Estimates for ideal, clean interfaces

| compound | method | remark | result |
|---|---|---|---|
| Pa-3 PdSb2(110) on P-3m1 Co2AlSi2(11-20) | surrogate r2SCAN+rVV10 | - | work per unit area to separate the interface into two free surfaces 2.4 J m-2 |
| hexagonal NbN(10-11) deposited on trigonal Ag2F(01-11) | surrogate r2SCAN+rVV10 | - | work per unit area to separate the interface into two free surfaces 2.95 J m-2 |
| cubic TbTe(100) deposited on cubic RuTe2(100) | surrogate r2SCAN+rVV10 | this method failed a lab check: work of separation | work per unit area to separate the interface into two free surfaces 1.16 J m-2 |
| cubic NiSi2(110) deposited on tetragonal BaHfN2(001) | surrogate r2SCAN+rVV10 | this method failed a lab check: work of separation | work per unit area to separate the interface into two free surfaces 0.9 J m-2 |
| tetragonal Ca3BN3(110) deposited on monoclinic Al2Ge2O7(100) | surrogate r2SCAN+rVV10 | - | work per unit area to separate the interface into two free surfaces 1.07 J m-2 |
| cubic AgI(110) deposited on tetragonal InGaP2(100) [zincblende (110)] | surrogate r2SCAN+rVV10 | - | work per unit area to separate the interface into two free surfaces 0.46 J m-2 |
| hexagonal Dy(10-11) deposited on orthorhombic SrSn(010) | surrogate r2SCAN+rVV10 | - | work per unit area to separate the interface into two free surfaces 1.11 J m-2 |
| Ti(0001) on Pd2Si(0001) (Fe2P structure) | surrogate r2SCAN+rVV10 | this method has passed no lab check, and failed one on pairs that react | reversible work per unit area to separate the interface into two free surfaces 4.02 J m-2 |
| P63mc MgTe(10-10) on R-3m KErTe2(0001) | surrogate r2SCAN+rVV10 | - | work per unit area to separate the interface into two free surfaces 0.41 J m-2 |
| cubic Ag2O(100) deposited on tetragonal PrOBr(001) | surrogate r2SCAN+rVV10 | - | work per unit area to separate the interface into two free surfaces 0.57 J m-2 |
| orthorhombic ZrGe(010) deposited on tetragonal Ti5Te4(110) | surrogate r2SCAN+rVV10 | - | work per unit area to separate the interface into two free surfaces 1.29 J m-2 |
| hexagonal Be(10-10) deposited on cubic HoHg(110) | surrogate r2SCAN+rVV10 | - | work per unit area to separate the interface into two free surfaces 2.56 J m-2 |